Estimated by a model fitted to DFT

According to ML-predicted r²SCAN+rVV10, B-terminated MgB2(10−14) with a TiAl(101) overlayer (remark: this method has passed no lab check, and failed one on pairs that react) has a work of separation of 2.6 J/m². At the ML-predicted r²SCAN+rVV10 level, Cmcm NiB(010) on Fm-3m ZrN(100) shows a work of separation of 2.4 J/m². According to ML-predicted r²SCAN+rVV10, Pm-3m LaCd(110) on Pnma SrSnO3(010) (remark: this method failed a lab check: work of separation) has a work of separation of 2.9 J/m². According to ML-predicted r²SCAN+rVV10, Fm-3m ZrB12(111) on Pnma BaCO3(100) (remark: this method failed a lab check: work of separation) has a work of separation of 0.9 J/m². At the ML-predicted r²SCAN+rVV10 level, Pm-3m CoGa(110) on P-3m1 PtS2(0001) (remark: this method failed a lab check: work of separation) shows a work of separation of 0.9 J/m². According to ML-predicted r²SCAN+rVV10, LaInO3(010) with a Hf(0001) overlayer (remark: this method failed a lab check: a work of adhesion's change between two substrates) has a work of separation of 4.4 J/m². According to ML-predicted r²SCAN+rVV10, Pnma PdSi(011) on P2_1 Te2O5(001) (remark: this method failed a lab check: work of separation) has a work of separation of 1.6 J/m². At the ML-predicted r²SCAN+rVV10 level, P63/mmc BN(0001) on P-3m1 Cs2PtC2(10-10) shows a work of separation of 0.2 J/m².